Formula	Symmetry	Method	Result
RhSbS	P213	ML-r2SCAN meta-GGA	electronic contribution to the dielectric constant from r2SCAN 18
Cs2Ce2In2TeS10	Ima2	ML-r2SCAN meta-GGA	electronic contribution to the dielectric constant from r2SCAN 6.4
AgC2O7	P-1	ML-r2SCAN and HSE06	optical dielectric constant 4.2
Lu6MoO12	R-3	ML-r2SCAN meta-GGA	optical dielectric constant 4.7